ML estimates for possibly hypothetical materials

With ML-r2SCAN+rVV10, we obtain for amorphous Si63Bi20Ti13Ni4 oxide (remark: a learned potential made the glass) an energy of formation ΔEf of -2.7 eV/atom. Calculations on SiO₂-B₂O₃-GeO₂ glass (molar ratio 71.9:19.8:8.4) with ML-r2SCAN+rVV10 (remark: a learned potential made the glass) yield an energy of formation ΔEf of -2.8 eV/atom. Calculations on amorphous Sb48As15Ge37 with ML-r2SCAN+rVV10 (remark: a learned potential made the glass) yield an energy of formation ΔEf of 0.1 eV/atom. Calculations on amorphous Zr73Ca27 oxynitride with 52% N with ML-r2SCAN+rVV10 (remark: a learned potential made the glass) yield an energy of formation ΔEf of -2.5 eV/atom. With ML-r2SCAN+rVV10, we obtain for Si₀.₈₁La₀.₁₉O₀.₈₄N₀.₇₁ glass (remark: a learned potential made the glass) an energy of formation ΔEf of -2.2 eV/atom. With ML-r2SCAN+rVV10, we obtain for C₅₂B₄₈ glass (mass density 2.406 g cm⁻³) (remark: a learned potential made the glass) an energy of formation ΔEf of 0.4 eV/atom. Calculations on P₂O₅-Y₂O₃-B₂O₃ glass (molar ratio 61:27:12) with ML-r2SCAN+rVV10 (remark: a learned potential made the glass) yield an energy of formation ΔEf of -2.8 eV/atom. Calculations on Nb₂O₅-HfO₂-Bi₂O₃ glass (molar ratio 29.9:54:16.1) with ML-r2SCAN+rVV10 (remark: a learned potential made the glass) yield an energy of formation ΔEf of -2.9 eV/atom. With ML-r2SCAN+rVV10, we obtain for BO₀.₃₂N₀.₇₉ glass (remark: a learned potential made the glass) an energy of formation ΔEf of -1.4 eV/atom. Calculations on Si₀.₈₃La₀.₁₁B₀.₀₆O₀.₇₃N₀.₇₉ glass with ML-r2SCAN+rVV10 (remark: a learned potential made the glass) yield an energy of formation ΔEf of -2.0 eV/atom. With ML-r2SCAN+rVV10, we obtain for Se₄₂Sb₃₅Ge₁₆In₇ glass (remark: a learned potential made the glass) an energy of formation ΔEf of -0.1 eV/atom. With ML-r2SCAN+rVV10, we obtain for Al₀.₇₁Si₀.₂₂B₀.₀₇O₁.₄₉N₀.₀₈ glass (remark: a learned potential made the glass) an energy of formation ΔEf of -3.0 eV/atom. With ML-r2SCAN+rVV10, we obtain for Sc₅₃H₂₇Al₂₀ glass (mass density 2.347 g cm⁻³) (remark: a learned potential made the glass) an energy of formation ΔEf of -0.3 eV/atom. With ML-r2SCAN+rVV10, we obtain for Al₂O₃-HfO₂-SiO₂ glass (molar ratio 40.8:46.5:12.7) (remark: a learned potential made the glass) an energy of formation ΔEf of -3.4 eV/atom. With ML-r2SCAN, we obtain for amorphous Fe67B21C7Ta5 (remark: a learned potential made the glass) an energy of formation ΔEf of 0.1 eV/atom. Calculations on SiO₂-Y₂O₃-Al₂O₃-ZrO₂ glass (molar ratio 53.6:20.3:10.5:15.7) with ML-r2SCAN+rVV10 (remark: a learned potential made the glass) yield an energy of formation ΔEf of -3.4 eV/atom. Calculations on amorphous Al64La36 oxide with ML-r2SCAN+rVV10 (remark: a learned potential made the glass) yield an energy of formation ΔEf of -3.4 eV/atom. Calculations on Se₆₄S₁₉In₁₄Te₃ glass with ML-r2SCAN+rVV10 (remark: a learned potential made the glass) yield an energy of formation ΔEf of -0.1 eV/atom. With ML-r2SCAN+rVV10, we obtain for amorphous Ge32Si32P23C13 oxide (remark: a learned potential made the glass) an energy of formation ΔEf of -2.3 eV/atom. Calculations on amorphous Ti60Ge24Zr16 oxide with ML-r2SCAN+rVV10 (remark: a learned potential made the glass) yield an energy of formation ΔEf of -3.0 eV/atom. Calculations on amorphous Al98Ti2 oxide with ML-r2SCAN+rVV10 (remark: a learned potential made the glass) yield an energy of formation ΔEf of -3.2 eV/atom. With ML-r2SCAN+rVV10, we obtain for amorphous Si56Zr25Ge19 oxide (remark: a learned potential made the glass) an energy of formation ΔEf of -2.9 eV/atom. With ML-r2SCAN+rVV10, we obtain for Si₀.₅₂La₀.₄₈O₀.₇₄N₀.₆₈ glass (remark: a learned potential made the glass) an energy of formation ΔEf of -2.4 eV/atom. Calculations on amorphous Ti59Al24Nb17 oxide with ML-r2SCAN+rVV10 (remark: a learned potential made the glass) yield an energy of formation ΔEf of -3.2 eV/atom. With ML-r2SCAN+rVV10, we obtain for SiO₂-B₂O₃-P₂O₅ glass (molar ratio 69.3:19.6:11.1) (remark: a learned potential made the glass) an energy of formation ΔEf of -2.7 eV/atom. With ML-r2SCAN+rVV10, we obtain for amorphous Zn46Mo38Si16 oxide (remark: a learned potential made the glass) an energy of formation ΔEf of -2.2 eV/atom. With ML-r2SCAN+rVV10, we obtain for Si₀.₆₄H₀.₃₆ glass (mass density 2.759 g cm⁻³) (remark: a learned potential made the glass) an energy of formation ΔEf of 0.3 eV/atom. Calculations on amorphous Zr77Cu13La10 oxide with ML-r2SCAN+rVV10 (remark: a learned potential made the glass) yield an energy of formation ΔEf of -3.5 eV/atom. Calculations on P₈₇In₁₃ glass with ML-r2SCAN+rVV10 (remark: a learned potential made the glass) yield an energy of formation ΔEf of -0.1 eV/atom. Calculations on Si₀.₂₁C₀.₅₅H₀.₂₄ glass (mass density 2.447 g cm⁻³) with ML-r2SCAN+rVV10 (remark: a learned potential made the glass) yield an energy of formation ΔEf of 0.3 eV/atom. Calculations on Hf₀.₇₇Bi₀.₂₃O₀.₁₈N₁.₁₃ glass with ML-r2SCAN+rVV10 (remark: a learned potential made the glass) yield an energy of formation ΔEf of -1.8 eV/atom. Calculations on Mg₅₈Si₄₂ glass (mass density 2.680 g cm⁻³) with ML-r2SCAN+rVV10 (remark: a learned potential made the glass) yield an energy of formation ΔEf of 0.1 eV/atom.